- Na₂MnF₄ (space group I4/mmm), (001) slab, from the bulk band edges: ML-hybrid DFT (HSE06) IP 5.40 eV
- ZrRuSi on InGaP2(110): ML-r2SCAN with HSE06 band edges (remark: this method failed a lab check) ΦBn 0.74 eV
- SrLaAl2 (space group P21/m): ML-DFT (r2SCAN) bulk modulus B0 38.8 GPa
- NaNbO3/NaTa0.5Sb0.5O3 on KTa0.5Nb0.5O3(001): an ML model of a dielectric-dependent hybrid + SOC (remark: this method failed a lab check) valence band offset of the first layer with respect to the second layer 0.54 eV